Estimates for ideal, clean interfaces

When rhombohedral MgPSe3 (0001) with a tetragonal iron(II) fluoride (001) overlayer is calculated with surrogate r2SCAN+rVV10, the work of separation (WoS) is 0.41 J/m².

When hexagonal Nb4AlC3 (0001) with a cubic thorium mononitride (100) overlayer is calculated with surrogate r2SCAN+rVV10, the work of separation (WoS) is 2.38 J/m².